All values below are estimates from a machine-learned model of what the named method would give, not calculations or measurements. Some random noise has been added.

Using estimated HSE06, we find that the defect binding energy (pair and separate parts all uncharged, positive means bound) for Be on the Y sublattice immediately neighbouring Sb substituting for O in Y2O3 (Ia-3) is 3.6 eV.
Result for Ti5Si3 on Ge(110) with the F interstitial at the interface (remark: an idealized interface), estimated r2SCAN level, segregation energy (energy change on moving the dopant from inside the semiconductor to its most stable interface site): -2.0 eV.
Estimated HSE06 puts the defect binding energy (pair and separate parts all uncharged, positive means bound) for silicon with Mo at a site normally held by Si sitting right next to Co at an interstitial site at 1.4 eV.
At the estimated HSE06 level, the pair dissociation energy (energy needed to split the neutral pair into isolated neutral defects) for La at a site normally held by Si paired with the Te_Si substitutional defect at nearest-neighbour distance in Si (Fd-3m) is about 2.4 eV.
Using estimated r2SCAN+rVV10, we find that the interfacial work of separation (both surfaces relaxed, impurity retained by the one that binds it more strongly) for Ru(0001) in contact with BaO-ended cubic perovskite-type BaSnO3(001) across an interface containing 0.59 ML of F (remark: this method failed a lab check: a work of adhesion's change between two substrates) is 1.52 J/m².
The estimated HSE06 functional places the neutral-pair binding energy for Cl occupying one N site next to B substituting for Al in wurtzite AlN at 2.9 eV.
Evaluating the neutral binding energy (referenced to the two isolated neutral defects, positive if pairing is favoured) for a complex of the Sn-on-Si substitution and Fe substituting for Si at nearest-neighbour separation in SiGe (F-43m) with estimated HSE06 gives about 0.2 eV.
If you need the relaxed work of adhesion for Zr-ended orthorhombic perovskite-type SrZrO3(101) covered first with 3.0 atoms/nm² of Mg and then with Cr(110) (remark: this method failed a lab check: a work of adhesion's change between two substrates), estimated r2SCAN+rVV10 gives about 1.9 J/m2.
For the best-site segregation energy of substitutional Se at the interface of Pt2Ge on Ge(001) (remark: an idealized interface), estimated r2SCAN yields -1.8 eV.
The estimated r2SCAN functional places the solute segregation energy (energy with the dopant at its preferred interface site less that with it in the semiconductor) for a substitutional Bi atom at the plane of contact between CaGe and SiGe(001) (remark: an idealized interface) at about -1.3 eV.
With estimated HSE06, the pair binding strength (energy by which the neutral pair lies below its separate neutral constituents) for the Li interstitial in the first coordination shell of one Sc atom in place of a host Al atom in zinc-blende AlAs is 0.41 eV.
Turning to the 1NN complex of Ag at a site normally held by Si with one H atom in an interstitial position in β-Si3N4 (remark: all defects neutral), the estimated HSE06 binding energy amounts to 4.3 eV.
